A fitted model's guesses for materials that may not exist:

When La₄Ni₂Pd₅ (No. 10) is calculated with ML-r²SCAN, the free-carrier plasma frequency is 2.80 eV. When YSc3Sn6Se10 (Ibam) is calculated with ML-r²SCAN, the free-carrier plasma frequency is 2.17 eV. When IrPd₂Al₂ (No. 65) is calculated with ML-r²SCAN, the free-carrier plasma frequency is 5.51 eV. We ran ML-r²SCAN on ScRh₂PdB (No. 123) and found that its free-carrier plasma frequency is 1.35 eV. We ran ML-r²SCAN on La5CS4 (I4/m) and found that its free-carrier plasma frequency is 4.16 eV. We ran ML-r²SCAN on LaNiAl₄ (No. 63) and found that its free-carrier plasma frequency is 4.14 eV. When HfCoRu₂Pt₆ (No. 223) is calculated with ML-r²SCAN, the free-carrier plasma frequency is 3.86 eV. When V₅SiSb₂ (No. 140) is calculated with ML-r²SCAN, the free-carrier plasma frequency is 2.07 eV. When MgIn₆Ga₂ (No. 71) is calculated with ML-r²SCAN, the free-carrier plasma frequency is 6.55 eV. We ran ML-r²SCAN on Li₄CaZn₂ (No. 65) and found that its free-carrier plasma frequency is 5.84 eV. When ordered Mg₀.₅Zn₀.₅InRh₂Au (No. 123) is calculated with ML-r²SCAN, the free-carrier plasma frequency is 4.52 eV. We ran ML-r²SCAN on CaNiFe2C (R3) and found that its free-carrier plasma frequency is 1.58 eV. When ScTi₂Mn (No. 139) is calculated with ML-r²SCAN, the free-carrier plasma frequency is 2.85 eV. When Rh₂PdAg₃ (No. 8) is calculated with ML-r²SCAN, the free-carrier plasma frequency is 4.08 eV. We ran ML-r²SCAN on Sc₂Cr₆Co₄Sn₃P₄ (No. 111) and found that its free-carrier plasma frequency is 1.63 eV. We ran ML-r²SCAN on YCo₂As₂ (No. 129) and found that its free-carrier plasma frequency is 3.70 eV.